These calculated values have been blurred a little, so none is exact

ZrO2 in P21/c, Sb migration by the interstitial mechanism, monoclinic, charge -1 by approximate r2SCAN → migration enthalpy (within the (1 0 0) plane) 1.94 eV
corundum (Al2O3), O interstitial beside Y on the Al site by approximate HSE06 → complex binding energy with E_F at mid-gap 0.84 eV
monoclinic HfO2 in P21/c, 1NN complex of C on the O sublattice with C substituting for O by approximate HSE06 (remark: a level of C_O–C_O may be missing) → binding energy (positive if they attract) (between neutral defects) 5.54 eV
wurtzite GaN, Cd_Ga-Sn_Ga complex by approximate HSE06 → neutral binding energy 3.01 eV
3C-SiC, substitutional O on the C site in the first coordination shell of a vacancy left by a missing Si atom by approximate HSE06 → transition level above valence band (0/-1) 2.1 eV
alpha-quartz SiO2 in P3221, Hf_Si-P_Si complex by approximate HSE06 → binding energy (positive if they attract) (between neutral defects) 0.53 eV